Calculated results with some random noise added

| Formula | Symmetry | System | Theory | Remark | Result |
|---|---|---|---|---|---|
| wurtzite AlN | P63mc | O on N's site next to Zr on Al's site | approximate hybrid DFT (HSE06) | - | (2-/-) double acceptor level above the valence band 5.59 eV |
| C | Fd-3m | Ge on C's site next to interstitial C | approximate hybrid DFT (HSE06) | Ge_C–C_i(-2) may not be converged | (2-/-) double acceptor level above the valence band 5.19 eV |
| alpha-Al2O3 | R-3c | (V_O–La_Al) defect complex | approximate hybrid DFT (HSE06) | - | (+/2+) double donor level above the valence band 4.1 eV |
| zircon (ZrSiO4) | - | (V_O–Y_Zr) defect complex | approximate hybrid DFT (HSE06) | - | (-/+) transition level above the valence band 4 eV |
| Hf1 O4 Zr1 | Pc | (Y_Zr–W_Hf) defect complex, atomically ordered alloy | approximate hybrid DFT (HSE06) | - | acceptor ionization energy (-/0) 3.73 eV |
| Hf1 O4 Si1 | I4_1/amd | (Ti_Hf–N_O) defect complex | approximate hybrid DFT (HSE06) | N_O–Ti_Hf(+4) may not be converged; the host may rearrange around N_O–Ti_Hf(+4) | (3+/4+) transition level above the valence band 1 eV |
| A-type La2O3 | - | (N_O–Al_La) defect complex | approximate hybrid DFT (HSE06) | the host may rearrange around Al_La–N_O(+7); Al_La–N_O(+7) may not be converged; Al_La–N_O(+5) may not be converged | (5+/7+) transition level above the valence band 0.61 eV |
| CuAu-I ordered InGaAs2 | P-4m2 | Si on In's site next to a vacancy of Ga, an ordered alloy | approximate hybrid DFT (HSE06) | Si_In–v_Ga(0) may not be converged; Si_In–v_Ga can rearrange into a lower defect | acceptor ionization energy (-/0) -0.06 eV |
| 4H-SiC | P63mc | Mg on Si's site next to P on C's site | approximate hybrid DFT (HSE06) | - | (0/+) donor level above the valence band 0.39 eV |
| diamond cubic Si | Fd-3m | (Te_Si–Al_Si) defect complex | approximate hybrid DFT (HSE06) | - | (0/+) donor level above the valence band 1.39 eV |
| β-Ga2O3 | - | (Ca_Ga–Be_Ga) defect complex | approximate hybrid DFT (HSE06) | - | acceptor ionization energy (-/0) 1.72 eV |
| diamond-cubic Ge | - | (N_Ge–Ga_Ge) defect complex | approximate hybrid DFT (HSE06) | - | (2-/-) double acceptor level above the valence band 0.41 eV |